Estimated by a model fitted to DFT

Calculations on Fm-3m Pt(100) on I41/a SrZnF4(001) with ML-predicted r²SCAN+rVV10 (remark: this method failed a lab check: work of separation) yield a work of separation of 0.55 J/m².
Calculations on rhombohedral RbDyO2(10-14) covered by hexagonal Ru7B3(10-10) with ML-predicted r²SCAN+rVV10 (remark: this method failed a lab check: work of separation) yield a work of separation of 1.67 J/m².
Calculations on P63/mmc MgMoN2(0001) on I4/mcm Ba3SiO5(110) with ML-predicted r²SCAN+rVV10 yield a work of separation of 1.96 J/m².
With ML-predicted r²SCAN+rVV10, we obtain for P4/nmm ThOTe(001) on Fm-3m SrO(100) a work of separation of 0.35 J/m².
With ML-predicted r²SCAN+rVV10, we obtain for trigonal MgBr2(0001) covered by trigonal Ba3MgNb2O9(11-20) a work of separation of 0.38 J/m².
Calculations on cubic PdCu3(100) covered by orthorhombic CaAg(111) with ML-predicted r²SCAN+rVV10 yield a work of separation of 2.48 J/m².
Calculations on Au(111) on top of LaInO3(100) with ML-predicted r²SCAN+rVV10 (remark: this method failed a lab check: a work of adhesion's change between two substrates) yield a work of separation of 0.94 J/m².
With ML-predicted r²SCAN+rVV10, we obtain for orthorhombic MoO3(100) covered by tetragonal FeNi(100) (remark: this method failed a lab check: work of separation) a work of separation of 2.22 J/m².